Learned estimates of DFT results for possibly hypothetical materials (not calculations):

When Ni18SiSb17 (P-62m) is calculated with ML-DFT (r2SCAN), the C12 is 98 GPa. When BaLa<sub>2</sub>CuS<sub>5</sub> (I4/mcm) is calculated with ML-DFT (r2SCAN), the C12 is 45 GPa. When Rb<sub>3</sub>CaCd<sub>3</sub>C<sub>9</sub>S<sub>9</sub>N<sub>11</sub> (Pm) is calculated with ML-DFT (r2SCAN), the C12 is 11 GPa. We ran ML-DFT (r2SCAN) on Au<sub>4</sub>CuGa<sub>5</sub> (P4/mmm) and found that its C12 is 106 GPa.